# Output of a DFT surrogate for possibly hypothetical materials (not simulated directly)

We ran ML-r2SCAN+U on Li2MnGeO4 (Pmn21) and found that its electron band mass is 0.46 m_e.
When the barium calcium phosphide Ba2CaP2 (Ibam, orthorhombic) is calculated with ML-r2SCAN+rVV10, the electron band mass is 0.49 m_e.
When the potassium protactinium oxide K3PaO4 (Cmmm, orthorhombic) is calculated with ML-DFT-r2SCAN, the electron band mass is 7.5 m_e.
We ran ML-r2SCAN+rVV10 on Bi2Br5Ca8I5 (Pc, monoclinic) and found that its electron band mass is 0.60 m_e.
We ran ML-DFT-r2SCAN on AgS3SbSr (P21/m, monoclinic) and found that its electron band mass is 0.40 m_e.
When GdH12Ir2La (P-1, triclinic) is calculated with ML-DFT-r2SCAN, the electron band mass is 2.9 m_e.
When Al2Ca5O14Si3 (P1, triclinic) is calculated with ML-DFT-r2SCAN, the electron band mass is 0.52 m_e.
When the sodium bismuth oxide NaBiO2 (I-42d, tetragonal) is calculated with ML-DFT-r2SCAN, the electron band mass is 0.83 m_e.
We ran ML-r2SCAN+U on Mn23CuO32 (P-1) and found that its electron band mass is 3.5 m_e.
We ran ML-r2SCAN+U on the scandium tungsten oxide Sc2WO6 (Pnnm, orthorhombic) and found that its electron band mass is 2.18 m_e.
When the bismuth gallium indium sulfide BiGa2InS6 (C2/c, monoclinic) is calculated with ML-DFT-r2SCAN, the electron band mass is 0.53 m_e.
We ran ML-HSE06 with spin-orbit coupling where it matters, over all directions on Cu3La4O6P3Y2 (Cmcm, orthorhombic) and found that its electron band mass is 0.59 m_e.
We ran ML-DFT-r2SCAN on the gallium tantalum selenide Ga3TaSe4 (P-43m, cubic) and found that its electron band mass is 0.86 m_e.
When lanthanum zinc pentaborate (LaZnB5O10) (P21/c, monoclinic) is calculated with ML-DFT-r2SCAN, the electron band mass is 10.2 m_e.
When Rb2Na2Y2S5 (P-1) (carriers: electrons) is calculated with ML-HSE06 with spin-orbit coupling where it matters, the electron band mass is 0.70 m_e.
We ran ML-r2SCAN+rVV10 on C4H3BrN2O (P21/c, monoclinic) and found that its electron band mass is 4.7 m_e.